Estimates from a network trained on simulations for real and hypothetical materials (not simulated directly):

With ML-r²SCAN+rVV10 with HSE06 band edges, we obtain for a Se antisite on the Pd site (Se_Pd) in Ba5PdSe4 in I4/mmm (in the growth that favours it most) (remark: further charges may be stable) a formation energy ΔEf with the Fermi level at the center of the bandgap of 0.38 eV.